Surrogate-model predictions for known or invented materials.

intermetallic Sc3PdW (Cmcm) was studied in ML-r²SCAN, where its shear modulus μ equals 40.7 GPa.
Be2GeSiSb4 (I-4) was studied in ML-r2SCAN+rVV10, where its shear modulus μ equals 43.6 GPa.
As1 B1 Ge14 Sc16 (Pm) was studied in ML-r²SCAN, where its shear modulus μ equals 61 GPa.
intermetallic Al2Pt2Sn (P21/m) was studied in ML-r²SCAN, where its shear modulus μ equals 45.3 GPa.
Bi2 Ge1 O5 (Cmcm) was studied in ML-HSE06, where its shear modulus μ equals 37.1 GPa.
Within ML-r²SCAN, In1 Si1 Y2 (P4/mmm) is found to have a shear modulus μ of 33.1 GPa.
the zinc copper molybdenum oxide ZnCu7MoO8 (C2/c) was studied in ML-r²SCAN, where its shear modulus μ equals 23.5 GPa.
Ag2 Bi7 Nb3 Ti3 Zn1 (Cm) was studied in ML-r2SCAN+D4, where its shear modulus μ equals 35.8 GPa.
Mn9Si3Sn3W (Fm-3m) was studied in ML-r²SCAN, where its shear modulus μ equals 52 GPa.
the strontium palladium gold arsenide Sr2Pd3AuAs4 (P-4m2) was studied in ML-r²SCAN, where its shear modulus μ equals 27.4 GPa.
Within ML-r2SCAN+rVV10, ordered Mg0.25Zn0.5Hg0.25Te (I-42m) is found to have a shear modulus μ of 17.8 GPa.
Within ML-r2SCAN+rVV10, O1 S1 Zr1 (P213) is found to have a shear modulus μ of 62 GPa.
Ge3 O20 Rh5 V2 (C2/c) was studied in ML-r²SCAN, where its shear modulus μ equals 104 GPa.
Within ML-r2SCAN+rVV10, the barium osmium palladium sulfide Ba12Os3Pd3S19 (R-3m) is found to have a shear modulus μ of 22.6 GPa.
Within ML-r2SCAN+rVV10, Sr4ScTe5 (I4/m) is found to have a shear modulus μ of 25.5 GPa.
Within ML-r²SCAN, intermetallic Pb2Rh5Cd5 (Pmmm) is found to have a shear modulus μ of 45.1 GPa.